1. CaNb2ScO6 (R3): ML-r2SCAN meta-GGA electron effective mass m* 4.3 m_e